Calculated results with some random noise added

Compound & Symmetry & System & Theory & Remark & Result \\
\hline
o-HfO2 & Pca2_1, no. 29 & v_{Hf}–v_{O} & approximate HSE06 & v_Hf–v_O(-4) may not be converged; v_Hf–v_O(-6) may not be converged & (-6/-4) thermodynamic transition level above the valence band edge 5.94 eV \\
monoclinic ZrO2 & P2_1/c, no. 14 & Ge_{Zr}–La_{Zr} & approximate HSE06 & the host may rearrange around La_Zr(+1) & association energy (positive = bound) for Ge_{Zr}• + La_{Zr}• → (Ge_{Zr}-La_{Zr})•• 1.19 eV \\
zinc blende InP & F-43m, no. 216 & Zn_{In}–Zn_{In} & approximate HSE06 & the host may rearrange around Zn_In–Zn_In(0) & association energy (positive = bound) for neutral defects -0.06 eV \\
zircon-type HfSiO4 & - & B_{Si}–B_{Si} & approximate HSE06 & the host may rearrange around B_Si–B_Si(+1); a lower state of B_Si–B_Si(+1) may be missing & association energy (positive = bound) for B_{Si}× + B_{Si}• → (B_{Si}-B_{Si})• 2.11 eV \\
diamond-cubic Si & - & vacancy-assisted diffusion of substitutional In on Si sites, 1- charge state & approximate HSE06 & In r2SCAN, at the lowest form, the triplet lies only +0.02 eV from the closed shell before it relaxes, and it has a path only in the smaller cell & three-dimensional migration energy 2.19 eV \\
wurtzite GaN & - & In_{Ga}–v_{Ga} & approximate HSE06 & In_Ga–v_Ga can rearrange into a lower defect & (-2/-1) thermodynamic transition level above the valence band edge 1.91 eV \\
HfZrO4 & Pc & Sc on Hf's site next to interstitial H, an ordered alloy & approximate HSE06 & - & (0/+1) thermodynamic transition level above the valence band edge 0.21 eV \\
4H-SiC & - & N_{C}–S_{C} & approximate HSE06 & - & association energy (positive = bound) for N_{C}• + S_{C}•• → (N_{C}-S_{C})••• -1.13 eV \\
monoclinic Ga2O3 & - & Fe_{Ga}–Li_{Ga} & approximate HSE06 & - & association energy (positive = bound) for Fe_{Ga}× + Li_{Ga}′′ → (Fe_{Ga}-Li_{Ga})′′ 0.06 eV \\
wurtzite AlN & - & Ga_{Al}–Ti_{Al} & approximate HSE06 & - & association energy (positive = bound) for Ga_{Al}× + Ti_{Al}′ → (Ga_{Al}-Ti_{Al})′ -0.23 eV \\
A-La2O3 & - & N_{O}–v_{O} & approximate HSE06 & a level of N_O–v_O may be missing & association energy (positive = bound) for N_{O}′ + v_{O}•• → (N_{O}-v_{O})• -0.06 eV \\
InGaZnO4 & P2/m, no. 10 & F_{i}–H_{i}, ordered mixed crystal & approximate HSE06 & F_i–H_i(+2) is lower with its parts further apart; the host may rearrange around F_i–H_i(+2) & (+1/+2) thermodynamic transition level above the valence band edge 0.1 eV \\
wurtzite ZnO & P6_3mc, no. 186 & Cu_{Zn}–Na_{Zn} & approximate HSE06 & a level of Na_Zn may be missing & association energy (positive = bound) for Cu_{Zn}• + Na_{Zn}′ → (Cu_{Zn}-Na_{Zn})× 0.46 eV \\
rhombohedral YOF & - & In interstitial migration, 3+ charge state & approximate HSE06 & r2SCAN's barrier changed by +0.36 eV from the smaller supercell to the larger, so it may not be converged in the cell's size; In r2SCAN the search met a form with two or more host atoms on other elements' sites, 3.2 eV under the path's top; The lowest form's or the saddle's largest moves, in the smaller cell and then in HSE06, add up to over 0.8 Å, so HSE06's value is less sure & migration barrier in the (0 0 1) plane 3.46 eV \\
α-Al2O3 & R-3c & C on O's site next to Si on Al's site & approximate HSE06 & - & association energy (positive = bound) for C_{O}′′ + Si_{Al}• → (C_{O}-Si_{Al})′ 1.97 eV \\
bixbyite Y2O3 & - & Mn interstitial migration, 3+ charge state, unpaired electrons: 4 & approximate r²SCAN & r2SCAN's barrier changed by -0.33 eV from the smaller supercell to the larger, so it may not be converged in the cell's size & three-dimensional migration energy 1.2 eV \\
cubic GaP & - & Mg_{Ga}–O_{P} & approximate HSE06 & - & association energy (positive = bound) for EF = Ev + Eg/2 1.34 eV \\
zinc-blende CdTe & F-43m & In on Cd's site next to In on Cd's site & approximate HSE06 & - & association energy (positive = bound) for In_{Cd}• + In_{Cd}• + 2 e⁻ → (In_{Cd}-In_{Cd})× -0.73 eV \\
zinc blende ZnSe & - & Si interstitial migration, neutral charge state & approximate r²SCAN & - & three-dimensional migration energy 0.78 eV \\
MgO & Fm-3m & Ga on Mg's site next to Ti on Mg's site & approximate HSE06 & - & association energy (positive = bound) for Ga_{Mg}• + Ti_{Mg}× → (Ga_{Mg}-Ti_{Mg})• -0.12 eV \\
rutile GeO2 & - & Al_{Ge}–v_{O} & approximate HSE06 & - & (-1/+1) thermodynamic transition level above the valence band edge 3.02 eV \\
C & Fd-3m & S on C's site next to Si on C's site & approximate HSE06 & - & association energy (positive = bound) for S_{C}× + Si_{C}× → (S_{C}-Si_{C})× -0.17 eV \\
cubic In2O3 & - & Mg_{In}–Zr_{In} & approximate HSE06 & - & (0/+1) thermodynamic transition level above the valence band edge 0.37 eV \\
Si2N2O & Cmc2_1, no. 36 & v_{Si}–H_{i} & approximate HSE06 & the host may rearrange around v_Si–H_i(+1); v_Si can rearrange into a lower defect & association energy (positive = bound) for v_{Si}× + H_{i}• → (v_{Si}-H_{i})• 1.95 eV \\
fcc Ir & - & O interstitial migration & approximate r²SCAN & - & three-dimensional migration energy 2.24 eV \\
zinc blende GaAs & F-43m, no. 216 & As_{Ga}–Mg_{Ga} & approximate HSE06 & - & association energy (positive = bound) for As_{Ga}• + Mg_{Ga}′ → (As_{Ga}-Mg_{Ga})× 0.24 eV \\
h-BN & P63/mmc & Si on B's site next to a vacancy of B & approximate HSE06 & Si_B–v_B(-3) may not be converged; v_B can rearrange into a lower defect & association energy (positive = bound) for Si_{B}′ + v_{B}′′ → (Si_{B}-v_{B})′′′ 1.63 eV \\
fluorite-type NiSi2 & - & vacancy-assisted diffusion of substitutional Ga on Ni sites & approximate r²SCAN & In r2SCAN the search met a form with two or more host atoms on other elements' sites, 3.3 eV under the path's top; The r2SCAN search in 96 sites also met a path whose top is at only about 3.0 eV & three-dimensional migration energy 3.29 eV \\
zinc blende AlAs & F-43m, no. 216 & O_{As}–Te_{As} & approximate HSE06 & the host may rearrange around O_As–Te_As(0) & (0/+2) thermodynamic transition level below the conduction band edge 1.23 eV \\
rhombohedral LaAlO3 & - & v_{Al}–v_{O} & approximate HSE06 & the host may rearrange around v_Al–v_O(+1) & (-1/+1) thermodynamic transition level below the conduction band edge 4.46 eV \\
rutile SnO2 & - & Al_{Sn}–Ga_{Sn} & approximate HSE06 & - & association energy (positive = bound) for EF = Ev + Eg/2 -0.58 eV \\
ordered zinc blende InGaAs2 & - & K interstitial migration, 1+ charge state & approximate r²SCAN & - & three-dimensional migration energy 0.66 eV \\